## amorphous Ni57Al43 oxide
ML-r²SCAN results
remark: a learned potential made the glass
low-frequency dielectric constant: 10.5

## amorphous 44.6CaO-20.5Ta₂O₅-34.9SiO₂ (mol%)
ML-r2SCAN with HSE06's shift results
remark: a learned potential made the glass; this method failed a lab check
estimated Tauc gap energy E_T: 5.20 eV

## Sn₂BeCaAs₄ [I4̄], (101) surface plane
ML-r2SCAN+rVV10 results
surface formation energy: 0.63 J/m^2

## SnZrP [P4/nmm], (100) surface plane
ML-r2SCAN+rVV10 results
surface formation energy: 1.42 J/m^2

## ZnAl₂O₄ [I4/mmm], (110) surface plane
ML-r²SCAN results
ionization potential: 6.42 eV

## La₀.₅Bi₀.₅Al₀.₂₅Sc₀.₇₅O₃–Sr₀.₅Pb₀.₅TiO₃ heterointerface on a (001) KTa₀.₂₅Nb₀.₇₅O₃ substrate
an ML model of a dielectric-dependent hybrid + spin-orbit coupling results
remark: this method failed a lab check
electron barrier from La₀.₅Bi₀.₅Al₀.₂₅Sc₀.₇₅O₃ into Sr₀.₅Pb₀.₅TiO₃: -0.99 eV

## YTmO₂FCl [P3m1], temperature: 300
ML-r2SCAN+D4 results
mean κ_lat at room temperature with no phonon–isotope scattering (r2SCAN phonon BTE): 10.5 W/(m K)

## Cd₂BaTe₃ [Pmn2₁]
ML-r²SCAN results
modulus of rigidity: 11.4 GPa

## a-Ge₃₆Ag₁₈Se₃₀Te₁₆
ML-r2SCAN+rVV10 results
remark: a learned potential made the glass
tensile modulus: 34.1 GPa

## Pu3GeO8 [P4/nbm]
ML-HSE results
estimated VBM–CBM gap: 2.67 eV

## CeTiO4 [I41/a]
ML-r²SCAN results
static ε_r: 33.0

## RhGa/Ga₂AsP (001) stack
ML-r2SCAN with HSE06 band edges results
remark: this method failed a lab check
Schottky barrier Φ_n: 1.13 eV